Within ML-HSE06+SOC, In0.1875Ga0.8125Sb/InP on a (001) InAs substrate (remark: this method failed a lab check) is found to have a valence band offset (In0.1875Ga0.8125Sb relative to InP) of 0.94 eV.
GaAs0.125Sb0.875/AlAs0.375Sb0.625 on a (001) GaSb substrate was studied in ML-HSE06+SOC (remark: this method failed a lab check), where its valence band offset (GaAs0.125Sb0.875 relative to AlAs0.375Sb0.625) equals 0.54 eV.
Within ML-HSE06+SOC, Hg0.3125Mg0.6875Se/In0.5Al0.5As0.5P0.5 on InP(001) (remark: this method failed a lab check) is found to have a valence band offset (Hg0.3125Mg0.6875Se relative to In0.5Al0.5As0.5P0.5) of -0.66 eV.
Within ML-HSE06+SOC, GaAs/Zn0.8125Cd0.1875Se on a (110) GaAs substrate (remark: this method failed a lab check) is found to have a valence band offset (GaAs relative to Zn0.8125Cd0.1875Se) of 0.84 eV.
In0.75Ga0.25As/In0.5Ga0.5As0.1875P0.8125 on a (001) InP substrate was studied in ML-HSE06+SOC (remark: this method failed a lab check), where its valence band offset (In0.75Ga0.25As relative to In0.5Ga0.5As0.1875P0.8125) equals 0.27 eV.
Within ML-HSE06+SOC, InP/Cd0.9375Mg0.0625S0.9375Se0.0625 on In0.3125Ga0.6875As(110) (remark: this method failed a lab check) is found to have a valence band offset (InP relative to Cd0.9375Mg0.0625S0.9375Se0.0625) of 0.97 eV.
In0.6875Al0.3125As0.25Sb0.75/In0.6875Ga0.3125As on a (001) InP substrate was studied in ML-HSE06+SOC (remark: this method failed a lab check), where its valence band offset (In0.6875Al0.3125As0.25Sb0.75 relative to In0.6875Ga0.3125As) equals 0.72 eV.
Within ML-HSE06+SOC, ZnTe/Hg0.0625Cd0.9375Se on a (001) CdSe substrate (remark: this method failed a lab check) is found to have a valence band offset (ZnTe relative to Hg0.0625Cd0.9375Se) of 0.74 eV.
In0.75Al0.25P/Si0.1875Ge0.8125 on a (001) GaSb substrate was studied in ML-HSE06+SOC (remark: this method failed a lab check), where its valence band offset (In0.75Al0.25P relative to Si0.1875Ge0.8125) equals -0.91 eV.
Within ML-HSE06+SOC, ZnSe0.8125Te0.1875/Si0.03125Ge0.96875 on a (001) In0.8125Al0.1875P substrate (remark: this method failed a lab check) is found to have a valence band offset (ZnSe0.8125Te0.1875 relative to Si0.03125Ge0.96875) of -1.22 eV.
Within ML-HSE06+SOC, Al0.4375Ga0.5625Sb/In0.5625Al0.4375As0.6875Sb0.3125 on a (001) GaSb substrate (remark: this method failed a lab check) is found to have a valence band offset (Al0.4375Ga0.5625Sb relative to In0.5625Al0.4375As0.6875Sb0.3125) of 0.33 eV.
Within ML-HSE06+SOC, Al0.1875Ga0.8125Sb/InAs on InAs(110) (remark: this method failed a lab check) is found to have a valence band offset (Al0.1875Ga0.8125Sb relative to InAs) of 0.56 eV.